These calculated values have been blurred a little, so none is exact

- ordered Hf0.5Zr0.5O2 [Pc, #7], La_Hf–Mg_Hf complex, chemically ordered alloy: approximate hybrid DFT (HSE06) transition level (1-/3-) below E_c 3.66 eV
- cubic BAs, V_As–H_i complex: approximate hybrid DFT (HSE06) (remark: v_As–H_i can rearrange into a lower defect; v_As(+1) can rearrange into a lower defect) pair binding energy ((V_As-H_i)^{•} from V_As^{•} + H_i^{×}, energy released on pairing) 3.49 eV
- theta-Al2O3, V_Al–V_O complex: approximate hybrid DFT (HSE06) double acceptor level (1-/2-) above E_v 5.48 eV
- diamond (C), B_C–B_C complex: approximate hybrid DFT (HSE06) acceptor level (0/1-) below E_c 4.15 eV
- diamond cubic Si [Fd-3m], As on Si's site next to a vacancy of Si: approximate hybrid DFT (HSE06) acceptor level (0/1-) above E_v 0.56 eV
- wurtzite GaN, F_N–S_N complex: approximate hybrid DFT (HSE06) pair binding energy (n-type limit, E_F = E_c, energy released on pairing) 1.06 eV
- wurtzite AlN [P63mc, #186], Be_Al–Zr_Al complex: approximate hybrid DFT (HSE06) pair binding energy (neutral defects, energy released on pairing) 3.97 eV
- MgO [Fm-3m], B on Mg's site next to B on Mg's site: approximate hybrid DFT (HSE06) pair binding energy (p-type limit, E_F = E_v, energy released on pairing) 0.84 eV